Estimated by a model fitted to DFT

We ran ML-HSE06 on the Ag_La-N_O complex in hexagonal La2O3 (space group P-3m1) (remark: shallow levels aren't counted) and found that its ε(+2/+1) referenced to the valence band edge is 2.1 eV.

We ran ML-HSE06 on a nearest-neighbor pair of Ti in place of one Al atom and substitutional Fe on the Al sublattice in wurtzite AlN and found that its complex binding energy with E_F at the conduction band's bottom is -0.17 eV.

We ran surrogate HSE06 on scandium substituting for hafnium paired with substitutional silicon on the hafnium sublattice in monoclinic HfO2 and found that its binding energy for Sc_Hf(-1) + Si_Hf(0) → Sc_Hf–Si_Hf(-1) is 0.25 eV.

When the S_O substitutional defect adjacent to Si substituting for Al in α-Al2O3 is calculated with surrogate HSE06 (remark: shallow levels aren't counted), the -2/-3 level, VBM-referenced is 7.75 eV.

We ran surrogate HSE06 on mobile interstitial W, q = +2 in AlAs (space group F-43m) (zinc-blende) and found that its kinetic barrier to long-range diffusion is 1.53 eV.

We ran estimated HSE06 on the O_P substitutional defect adjacent to a single Mo atom replacing Ga in zinc-blende GaP (space group F-43m) and found that its energy lowering upon pairing, Mo_Ga(-1) + O_P(-1) → Mo_Ga–O_P(-2) is 0.63 eV.

We ran ML-HSE06 on Ga occupying one Si site as a nearest neighbour of H at an interstitial site in ZrSiO4 (space group I41/amd) and found that its binding energy (positive if they attract) (Ga_Si(-1) + H_i(-1) → Ga_Si–H_i(-2)) is -0.18 eV.

When diffusing C interstitials carrying total charge +4 in CdTe (zinc-blende) is calculated with estimated HSE06, the rate-limiting migration barrier is 1.24 eV.

We ran ML-HSE06 on interstitially diffusing Pt carrying total charge +1 in ZnTe (zinc-blende) and found that its migration energy is 0.41 eV.

When interstitially diffusing C with charge -2 in Ge (space group Fd-3m) (diamond-cubic) is calculated with ML-predicted r2SCAN, the migration barrier is 0.62 eV.

When Lu on Ga's site next to N on O's site in crystalline InGaZnO4, with Ga and Zn ordered in rows is calculated with surrogate HSE06, the binding energy (positive if they attract) (Lu_Ga(0) + N_O(+4) → Lu_Ga–N_O(+4)) is -0.22 eV.

When the first-neighbour pair formed by the As_O substitutional defect and the Li_i defect in rutile TiO2 is calculated with ML-estimated HSE06, the pair binding energy at total charge +6 is 0.1 eV.

When Cl_O–V_O pair, q = +1 in tetragonal ZrO2 is calculated with ML-r2SCAN, the migration barrier is 2.55 eV.

We ran ML-HSE06 on the Fe_Mo-Mg_Mo complex in 2H-MoS2 (space group P63/mmc) and found that its binding energy at E_F = the valence band's top is 0.25 eV.

We ran ML-estimated HSE06 on the N interstitial paired with Hf substituting for C at nearest-neighbour distance in 4H-SiC (remark: shallow levels aren't counted) and found that its transition level above valence band (+3/+2) is 0.44 eV.

We ran surrogate HSE06 on the nearest-neighbour configuration of Na occupying one Ca site and Cl substituting for F in fluorite CaF2 and found that its binding energy evaluated at the conduction band's bottom is 0.47 eV.

We ran ML-estimated HSE06 on the Be_Y-O_i complex in bixbyite Y2O3 (remark: shallow levels aren't counted) and found that its ε(+1/0) − E_V is 1.36 eV.

We ran surrogate r2SCAN on the P interstitial [+3] in In2O3 (space group Ia-3) (bixbyite) and found that its kinetic barrier to long-range diffusion is 1.57 eV.

When As replacing a Cu atom next to a N_i interstitial in cuprite (Cu2O) is calculated with estimated HSE06 (remark: shallow levels aren't counted), the ε(+1/0) referenced to the valence band edge is 1.51 eV.

When a complex of Bi at a Ge site and P at a Si site in SiGe, ordered as zinc blende (the real alloy is random) is calculated with estimated HSE06 (remark: shallow levels aren't counted), the ε(+1/0) measured down from the conduction band edge is 0.41 eV.

We ran estimated HSE06 on Si on Sn's site next to Sr on Sn's site in rutile SnO2 (remark: shallow levels aren't counted) and found that its 0/-1 thermodynamic level (from VBM) is 1.11 eV.

When the first-neighbour pair formed by the K_i defect and substitutional Te on the O site in α-SnO (space group P4/nmm) is calculated with ML-estimated HSE06, the binding energy (positive if they attract) (Te_O(0) + K_i(+1) → Te_O–K_i(+1)) is 0.14 eV.

When the Re_Si-H_i complex in β-Si3N4 is calculated with ML-predicted HSE06, the fixed-charge binding energy (q = +2) is -0.55 eV.

When one P atom in place of a host N atom in the first coordination shell of the Ni_i defect in bulk hexagonal BN is calculated with estimated HSE06, the equilibrium binding energy at the valence band's top is 0.49 eV.